Estimates, from a fitted model

For each compound: ML-estimated shear modulus G [GPa]; ML-estimated incompressibility [GPa]
Zr0.6Nb0.4N0.935 162 258
Cu2Al0.17Ge0.83Se3 23.6 55
Cu6Si5 58 123
cubic Gd0.97Dy0.03O0.96 (No. 225) 80 148
Fe3(TaO4)2 (P21/c) 60 161
Ti4.94Cr5Te0.06O17.05 108 191
Re3Sb7 71 126
hexagonal CrHoB (No. 194) 65 113
Ba0.7Ca0.3ZrO3 94 152
Ba3Sb2 15.2 29.4
NiSb4Pd 38.9 102
Fe2.682Cd0.298O4 61 182
Co2CrTa (P4/mmm) 94 226
Na0.4Ag0.6GaO2 44.8 134
Rb4GeSb6 8.7 16.1
Cu3Zn 45.4 129
Al0.8Mo0.22Co6.32W0.66 98 208
ZnVF7 22.3 28.6
CaB5.9Se0.1 87 163
Cr4Nb5 67 201
Bi0.48Sb1.52S3 17.9 32.7
Ag0.4Ge0.6 25.0 81
AsP3Br20 4.67 8.4
GaBMo 131 223